| Compound | Method | Remark | Unrelaxed W_sep [J m-2] |
|---|---|---|---|
| largely disordered Pb3Nb on amorphous ZrO2 with 7 O/nm² between them | ML-r2SCAN meta-GGA | a learned potential made the glass | 2.74 |
| Rh3Al deposited on a-Al2O3 | ML-r2SCAN meta-GGA | a learned potential made the glass | 1.68 |
| crystalline WLaMo2 deposited on a-ZrO2 | ML-r2SCAN meta-GGA | a learned potential made the glass | 3.46 |
| crystalline Pd3V deposited on a-ZrO2, interfacial oxygen 2 nm⁻² | ML-r2SCAN meta-GGA | a learned potential made the glass | 2.76 |
| crystalline Ta3Sn deposited on a-Al2O3 | ML-r2SCAN meta-GGA | a learned potential made the glass | 2.22 |
| crystalline Al3W on amorphous HfO2 with 2 O/nm² between them | ML-r2SCAN meta-GGA | a learned potential made the glass | 2.51 |
| crystalline Hf3TaC4 on amorphous Al2O3 with 7 O/nm² between them | ML-r2SCAN meta-GGA | a learned potential made the glass | 1.79 |
| Pd3Ti deposited on a-Al2O3, interfacial oxygen 2 nm⁻² | ML-r2SCAN meta-GGA | a learned potential made the glass | 2.41 |
| crystalline Nb3ZrC4 deposited on a-ZrO2 | ML-r2SCAN meta-GGA | a learned potential made the glass | 1.84 |
| Ni3Ti deposited on a-HfO2, interfacial oxygen 4.5 nm⁻² | ML-r2SCAN meta-GGA | a learned potential made the glass | 3.77 |
| crystalline HfTaC2 deposited on a-Al2O3, interfacial oxygen 4.5 nm⁻² | ML-r2SCAN meta-GGA | a learned potential made the glass | 2.73 |
| crystalline Pd3Mo deposited on a-ZrO2, interfacial oxygen 2 nm⁻² | ML-r2SCAN meta-GGA | a learned potential made the glass | 2.53 |
| Mo3Tc on amorphous ZrO2 | ML-r2SCAN meta-GGA | a learned potential made the glass | 2.93 |
| BeIn deposited on a-ZrO2, interfacial oxygen 4.5 nm⁻² | ML-r2SCAN meta-GGA | a learned potential made the glass | 3.65 |
| BeRu deposited on a-HfSiO4 | ML-r2SCAN meta-GGA | a learned potential made the glass | 1.88 |
| CdSn on amorphous HfSiO4 | ML-r2SCAN meta-GGA | a learned potential made the glass | 0.25 |
| Sc3Ba deposited on a-ZrO2 | ML-r2SCAN meta-GGA | a learned potential made the glass | 3.83 |
| crystalline W3YN4 deposited on a-Al2O3 | ML-r2SCAN meta-GGA | a learned potential made the glass | 1.62 |
| Au3Tl on amorphous SiO2 | ML-r2SCAN meta-GGA | a learned potential made the glass | 0.10 |
| crystalline Cu deposited on a-ZrO2, interfacial oxygen 4.5 nm⁻² | ML-r2SCAN meta-GGA | a learned potential made the glass | 2.66 |
| Nb3Lu deposited on a-HfO2 | ML-r2SCAN meta-GGA | a learned potential made the glass | 3.52 |
| CdPd on amorphous SiO2 | ML-r2SCAN meta-GGA | a learned potential made the glass | 0.30 |
| Ir3Ni deposited on a-Al2O3 | ML-r2SCAN meta-GGA | a learned potential made the glass | 1.50 |
| Nb3Hf deposited on a-ZrO2 | ML-r2SCAN meta-GGA | a learned potential made the glass | 3.68 |
| crystalline W3AuN4 deposited on a-Al2O3 | ML-r2SCAN meta-GGA | a learned potential made the glass | 1.21 |
| Hf3Sc deposited on a-HfO2 | ML-r2SCAN meta-GGA | a learned potential made the glass | 3.93 |
| Ti3Co on amorphous HfO2 | ML-r2SCAN meta-GGA | a learned potential made the glass | 3.77 |
| Zn3La deposited on a-SiO2 | ML-r2SCAN meta-GGA | a learned potential made the glass | 1.59 |
| W3V deposited on a-HfO2 | ML-r2SCAN meta-GGA | a learned potential made the glass | 3.11 |
| Ta3Al deposited on a-Al2O3 | ML-r2SCAN meta-GGA | a learned potential made the glass | 2.21 |
| crystalline AlTi deposited on a-HfO2, interfacial oxygen 7 nm⁻² | ML-r2SCAN meta-GGA | a learned potential made the glass | 3.15 |
| InPb deposited on a-SiO2 | ML-r2SCAN meta-GGA | a learned potential made the glass | 0.04 |